Surrogate-model predictions

theta-Al₂O₃, Naᵢ-Te_{O} complex; ML-hybrid DFT (HSE06); binding energy (positive if they attract) (between neutral defects) 0.49 eV
ordered Hf₀.₅Zr₀.₅O₂ in Pc, Si_{Hf}-S_{O} complex, long-range-ordered alloy; estimated hybrid DFT (HSE06); binding energy (positive if they attract) (between neutral defects) 1.68 eV
GaP, O_{P}-In_{Ga} complex; estimated hybrid DFT (HSE06); binding energy (positive if they attract) (In_Ga(0) + O_P(-1) → In_Ga–O_P(-1)) 0.63 eV
4H-SiC in P63mc, P on Si's site next to a vacancy of Si; surrogate hybrid DFT (HSE06) (remark: shallow levels aren't counted); transition level above valence band (-2/-3) 2.79 eV
monoclinic ZrO2 in P21/c, F on O's site next to interstitial C; surrogate hybrid DFT (HSE06) (remark: shallow levels aren't counted); transition level below conduction band (-1/-3) 0.06 eV
InGaZnO₄ in P2/m, Si_{Ga}-Fe_{Ga} complex, long-range-ordered alloy; estimated hybrid DFT (HSE06); binding energy (positive if they attract) (Fe_Ga(0) + Si_Ga(+1) → Fe_Ga–Si_Ga(+1)) 0.1 eV
AlN, Vac_{N}-mediated Cl_{N} diffusion, charge state +3; ML-estimated DFT (r2SCAN); migration barrier 4.56 eV
MgO, migration of the Cl interstitial, charge state +1; ML-DFT (r2SCAN); migration barrier 1.43 eV
monoclinic HfO2 in P21/c, P on Hf's site next to Ti on Hf's site; estimated hybrid DFT (HSE06); binding energy (positive if they attract) (Fermi level at the host's own trapped hole's level) 0.48 eV
GaAs, Nᵢ-W_{Ga} complex; surrogate hybrid DFT (HSE06) (remark: shallow levels aren't counted); transition level above valence band (+1/0) 0.67 eV
monoclinic Ga₂O₃, complex of a vanadium interstitial defect and a C substitutional on O; ML-estimated hybrid DFT (HSE06); binding energy (positive if they attract) (Fermi level at mid-gap) -0.15 eV
GaN, Nᵢ-F_{N} complex; surrogate hybrid DFT (HSE06); binding energy (positive if they attract) (Fermi level at the valence band's top) -1.6 eV
ZnO, Niᵢ-Mg_{Zn} complex; ML-hybrid DFT (HSE06) (remark: shallow levels aren't counted); transition level above valence band (+1/0) 2.26 eV
YOF in R-3m, Mn migration by the interstitial mechanism, rhombohedral, charge +2; ML-hybrid DFT (HSE06); migration barrier 2.09 eV
Si, complex of a vanadium interstitial defect and As on a lattice site; ML-hybrid DFT (HSE06); binding energy (positive if they attract) (Fermi level at the valence band's top) -0.7 eV
2H-WSe₂, Si_{W}-Mo_{W} complex; ML-hybrid DFT (HSE06); binding energy (positive if they attract) (Mo_W(0) + Si_W(0) → Mo_W–Si_W(0)) -0.15 eV
GaSb, Vac_{Ga}-mediated Sc_{Ga} diffusion, charge state +3; ML-estimated DFT (r2SCAN); migration barrier 1.71 eV
beta-Si₃N₄ in P6₃/m, Vac_{N}-Sn_{Si} complex; estimated hybrid DFT (HSE06); binding energy (positive if they attract) (Sn_Si(0) + v_N(0) → Sn_Si–v_N(0)) 1.97 eV
bixbyite In2O3 in Ia-3, As on O's site next to Se on O's site; ML-predicted hybrid DFT (HSE06); binding energy (positive if they attract) (As_O(+1) + Se_O(0) → As_O–Se_O(+1)) 0.93 eV
wurtzite BeO, migration of the Ge interstitial, charge state 0; ML-predicted DFT (r2SCAN); migration barrier 1.04 eV
tetragonal SrTiO3 in I4/mcm, Be on Sr's site next to C on Sr's site; ML-hybrid DFT (HSE06) (remark: shallow levels aren't counted); transition level below conduction band (+5/+4) 3.11 eV
α-quartz GeO₂, Mg_{Ge}-C_{O} complex; ML-predicted hybrid DFT (HSE06) (remark: shallow levels aren't counted); transition level above valence band (+2/+1) 2.8 eV
alpha-quartz SiO2 in P3221, Ga on Si's site next to interstitial vanadium (V, which isn't a vacancy); ML-predicted hybrid DFT (HSE06) (remark: shallow levels aren't counted); transition level below conduction band (-1/-2) 0.22 eV
Ge, Ti_{Ge}-O_{Ge} complex; ML-estimated hybrid DFT (HSE06); binding energy (positive if they attract) (O_Ge(+1) + Ti_Ge(0) → O_Ge–Ti_Ge(+1)) 0.99 eV
rhombohedral LaAlO3 in R-3c, interstitial C next to interstitial Cr; ML-hybrid DFT (HSE06); binding energy (positive if they attract) (C_i(+1) + Cr_i(+1) → C_i–Cr_i(+2)) 0.92 eV
zinc-blende Si₀.₅Ge₀.₅, Sn_{Ge}-Be_{Si} complex, long-range-ordered alloy; estimated hybrid DFT (HSE06); binding energy (positive if they attract) (Fermi level at the conduction band's bottom) 0.03 eV